ML estimates (not first-principles results)

* amorphous In0.16As0.6Te0.08S0.16: ML-r2SCAN+rVV10 (remark: a learned potential made the glass) per-atom formation energy -0.09 eV/atom
* amorphous Ag0.14Ge0.13Se0.21S0.52: ML-r2SCAN+rVV10 (remark: a learned potential made the glass) per-atom formation energy -0.04 eV/atom
* amorphous zirconium hafnium magnesium silicon oxynitride (Hf/(Zr+Hf+Mg+Si) = 0.26, Mg/(Zr+Hf+Mg+Si) = 0.23, Si/(Zr+Hf+Mg+Si) = 0.2, N/(N+O) = 0.19): ML-r2SCAN+rVV10 (remark: a learned potential made the glass) per-atom formation energy -3.00 eV/atom
* amorphous Si0.41K0.3Ge0.29O1.55: ML-r2SCAN+rVV10 (remark: a learned potential made the glass) per-atom formation energy -2.45 eV/atom
* Co0.6Nb0.07B0.33 glass: ML-DFT (r2SCAN) (remark: a learned potential made the glass) per-atom formation energy -0.07 eV/atom
* amorphous sodium zirconium oxynitride (Zr/(Na+Zr) = 0.29, N/(N+O) = 0.39): ML-r2SCAN+rVV10 (remark: a learned potential made the glass) per-atom formation energy -1.82 eV/atom
* Zr0.53Ir0.26Ta0.21 glass: ML-DFT (r2SCAN) (remark: a learned potential made the glass) per-atom formation energy -0.38 eV/atom
* amorphous Hf0.79H0.21 (2.063 g/cm3): ML-r2SCAN+rVV10 (remark: a learned potential made the glass) per-atom formation energy -0.07 eV/atom
* Fe0.7B0.04P0.26 glass: ML-DFT (r2SCAN) (remark: a learned potential made the glass) per-atom formation energy -0.15 eV/atom
* amorphous Ge0.85Si0.15O2: ML-r2SCAN+rVV10 (remark: a learned potential made the glass) per-atom formation energy -1.90 eV/atom
* amorphous Sn41Zn24Al18Zr17 oxide: ML-r2SCAN+rVV10 (remark: a learned potential made the glass) per-atom formation energy -2.32 eV/atom
* amorphous Al0.46Sn0.34W0.2O1.97: ML-r2SCAN+rVV10 (remark: a learned potential made the glass) per-atom formation energy -2.43 eV/atom
* Ti0.43Fe0.32W0.16Mg0.09 glass: ML-DFT (r2SCAN) (remark: a learned potential made the glass) per-atom formation energy 0.17 eV/atom
* amorphous Hf46Al28Si26 oxide: ML-r2SCAN+rVV10 (remark: a learned potential made the glass) per-atom formation energy -3.37 eV/atom
* amorphous Si0.67Ta0.21Sr0.12O1.985: ML-r2SCAN+rVV10 (remark: a learned potential made the glass) per-atom formation energy -3.03 eV/atom
* amorphous Ta0.58La0.25Nb0.17O2.25: ML-r2SCAN+rVV10 (remark: a learned potential made the glass) per-atom formation energy -3.21 eV/atom
* amorphous Ca0.87Ge0.07O0.06 (2.841 g/cm3): ML-r2SCAN+rVV10 (remark: a learned potential made the glass) per-atom formation energy -0.14 eV/atom
* amorphous Ga0.21Ge0.26Te0.53: ML-r2SCAN+rVV10 (remark: a learned potential made the glass) per-atom formation energy -0.10 eV/atom
* amorphous Co53Fe21Ti17Nb9: ML-DFT (r2SCAN) (remark: a learned potential made the glass) per-atom formation energy -0.02 eV/atom
* amorphous W58Mo27B15: ML-DFT (r2SCAN) (remark: a learned potential made the glass) per-atom formation energy 0.25 eV/atom
* amorphous In36Ga36Sn28 oxide: ML-r2SCAN+rVV10 (remark: a learned potential made the glass) per-atom formation energy -1.85 eV/atom
* Ti0.87W0.13 glass: ML-DFT (r2SCAN) (remark: a learned potential made the glass) per-atom formation energy 0.14 eV/atom
* amorphous Ge47Zn44Zr9 oxide: ML-r2SCAN+rVV10 (remark: a learned potential made the glass) per-atom formation energy -1.88 eV/atom
* amorphous Si47La28B18Zr7 oxynitride with 48% N: ML-r2SCAN+rVV10 (remark: a learned potential made the glass) per-atom formation energy -2.27 eV/atom